# Neural-network predictions (not simulated directly)

formula & space group & system & method & remark & result \\
\hline
Ti15AuCa16Se48 & P1 & - & ML-r2SCANh & - & E_f -1.64 eV atom⁻¹ \\
cubic BaMoO3 (110)/cubic Rb2TeCl6 (111) contact & - & - & ML-r2SCAN+rVV10 with HSE06 band edges & this method failed a lab check & Schottky barrier Φn 0.30 eV \\
amorphous Ge20Te38Se42 (at.%) & - & - & ML-r²SCAN & a learned potential made the glass & ε(0) 14.7 \\
half-Heusler NiHoSb & - & temperature: 300 & ML-r²SCAN & - & average lattice thermal conductivity κL at 300 K without isotope scattering (Boltzmann transport equation, r2SCAN) 10.2 W/(m K) \\
VRh on 3C-SiC(110) & - & - & ML-r²SCAN & - & specific interfacial energy 1.55 J/m² \\
UCa2K2S6 & C2/m & - & ML-r²SCAN & - & average electron effective mass 22.4 m₀ \\
amorphous Ge20Si18Te47Se15 (at.%) & - & - & ML-r2SCAN+rVV10 & a learned potential made the glass & per-atom formation energy -0.03 eV atom⁻¹ \\
cubic BaZrO3 (110)/cuprite Cu2O (110) interface & - & - & ML-r2SCAN+rVV10 with HSE06 band edges & - & ΔEv (BaZrO3 relative to Cu2O) -2.28 eV \\
amorphous Si76Al17Ti7 oxide & - & - & ML-HSE06 & a learned potential made the glass & estimated bandgap with tail states 4.81 eV \\
Hg0.1875Mg0.8125S0.3125Se0.6875/GaAs0.0625Sb0.9375 on InAs(001) & - & - & ML-HSE06 with spin–orbit coupling & this method failed a lab check & ΔEv (Hg0.1875Mg0.8125S0.3125Se0.6875 relative to GaAs0.0625Sb0.9375) -1.86 eV \\
In2TaO5 & P2/c & - & ML-r2SCAN+D4 & - & estimated electronic band gap 2.01 eV \\
In2NiCoLa6 & P-1 & - & ML-r²SCAN & - & estimated electronic band gap 0.00 eV \\
Au on Ga2AsSb(001) & - & - & ML-r²SCAN & - & specific interfacial energy 0.31 J/m² \\
AlIrCa4 & C2/c & - & ML-r²SCAN & - & intraband plasma frequency 2.39 eV \\
amorphous HfO2–La2O3–PbO (63.2 mol% HfO2, 29 mol% La2O3, 7.7 mol% PbO) & - & - & ML-r2SCAN+rVV10 & a learned potential made the glass & modulus of elasticity in tension 99 GPa \\
amorphous Si0.64Al0.36O0.78N0.69 & - & - & ML-r2SCAN with HSE06's shift & a learned potential made the glass; this method failed a lab check & estimated Tauc gap 5.19 eV \\
cubic GaN (100)/trigonal CaMg2As2 (0001) interface & - & - & ML-r2SCAN+rVV10 with HSE06 band edges & - & ΔEv (GaN relative to CaMg2As2) -1.02 eV \\
AlIr2As2 & Fmm2 & (111) surface & ML-r²SCAN & - & WF 4.72 eV \\
GaMg2SbN4 & Pmn21 & (010) slab & ML-r²SCAN & - & surface formation energy 1.30 J/m² \\
La3CTe & P21/m & La and C on each other's sites, charge: 0 & ML-r²SCAN & - & energy cost of swapping two nearby atoms 5.06 eV \\
K0.5Na0.5Ta0.75Sb0.25O3/YLuO3 interface, strained to NdGaO3 (001) & - & - & an ML model of a dielectric-dependent hybrid with spin–orbit coupling & this method failed a lab check & ΔEv (K0.5Na0.5Ta0.75Sb0.25O3 relative to YLuO3) -1.01 eV \\
Li2Si2O5·10H2O & Aea2 & - & ML-HSE06 & - & estimated electronic band gap 6.93 eV \\
monoclinic TaSe3 (10-2) with a cubic YN (100) overlayer & - & - & ML-r2SCAN+rVV10 & this method failed a lab check & separation work 0.64 J/m² \\
Hf4C2BiAs & P-6m2 & (10-11) slab & ML-r²SCAN & - & r2SCAN-calculated fluorine adsorption energy ΔE_F -2.82 eV \\